amorphous GeAsTeSe (atomic ratio Ge:As:Te:Se = 34:7:17:42)
functional: ML-r2SCAN+rVV10
remark: a learned potential made the glass
bond length (mean): 2.473 Å

amorphous As33Ge67
functional: ML-r2SCAN+rVV10
remark: a learned potential made the glass
bond length (mean): 2.490 Å

amorphous TiGeSbS (atomic ratio Ti:Ge:Sb:S = 10:6:52:32)
functional: ML-r2SCAN+rVV10
remark: a learned potential made the glass
bond length (mean): 2.637 Å

amorphous Zn–Ga–Ge–O (27.9 at.% Zn, 14.4 at.% Ga, 2.7 at.% Ge and 55 at.% O)
functional: ML-r2SCAN+rVV10
remark: a learned potential made the glass
bond length (mean): 1.937 Å

amorphous Si63La31Sr6 oxide
functional: ML-r2SCAN+rVV10
remark: a learned potential made the glass
bond length (mean): 2.087 Å

amorphous CTeH (atomic ratio C:Te:H = 30:52:18, density 1.773 g/cm³)
functional: ML-r2SCAN+rVV10
remark: a learned potential made the glass
bond length (mean): 2.296 Å

amorphous Ta–Al–Si–Bi–O (14.6 at.% Ta, 8.3 at.% Al, 5.3 at.% Si, 5 at.% Bi and 66.9 at.% O)
functional: ML-r2SCAN+rVV10
remark: a learned potential made the glass
bond length (mean): 1.934 Å

amorphous Zr42Hf31Si16Al11 oxide
functional: ML-r2SCAN+rVV10
remark: a learned potential made the glass
bond length (mean): 2.038 Å

amorphous Si–Ba–O–N (38.5 at.% Si, 1.6 at.% Ba, 22.1 at.% O and 37.7 at.% N)
functional: ML-r2SCAN+rVV10
remark: a learned potential made the glass
bond length (mean): 1.810 Å

amorphous Al–La–O–N (20.5 at.% Al, 20.5 at.% La, 54.3 at.% O and 4.7 at.% N)
functional: ML-r2SCAN+rVV10
remark: a learned potential made the glass
bond length (mean): 2.228 Å

amorphous Al–La–O–N (31.2 at.% Al, 14 at.% La, 29.1 at.% O and 25.8 at.% N)
functional: ML-r2SCAN+rVV10
remark: a learned potential made the glass
bond length (mean): 2.137 Å

amorphous Co77P11La12
functional: ML-r2SCAN meta-GGA
remark: a learned potential made the glass
bond length (mean): 2.664 Å